Approximate values from a learned model for known or invented materials:

LaNiO3 (space group Pnma) / ML-r2SCAN+U / formation energy from the elements -2.50 eV atom⁻¹
GaIn2Mg (space group R3m) / ML-DFT-r2SCAN / formation energy from the elements 0.00 eV atom⁻¹
ZrBe2GeP4 (space group P2221) / ML-DFT-r2SCAN / formation energy from the elements -0.50 eV atom⁻¹
La2Au3In4Ga (space group P-4m2) / ML-DFT-r2SCAN / formation energy from the elements -0.65 eV atom⁻¹